Estimated by a model fitted to DFT

formula; symmetry; system; method; result
4H-SiC; P63mc; complex of O on the C sublattice and substitutional Pd on the C site at nearest-neighbour separation; surrogate HSE06; defect-pair binding energy for O_C(+1) + Pd_C(-1) → O_C–Pd_C(0) 2.06 eV
germanium-I; -; substitutional magnesium next to vanadium in an interstitial position; ML-predicted HSE06; binding energy (Mg_Ge[2-] + vanadiumᵢ[2+] → (Mg_Ge–vanadiumᵢ)[0], positive = bound) 1.47 eV
rutile SnO2; P42/mnm; vacant Sn site and one Mg atom in place of a host Sn atom on neighbouring sites; ML-estimated HSE06; complex binding energy for total charge -1 1.57 eV
monoclinic ZrO2; P21/c; arsenic substituting for zirconium paired with a H_i interstitial; ML-HSE06; equilibrium binding energy at the conduction band's bottom 0.17 eV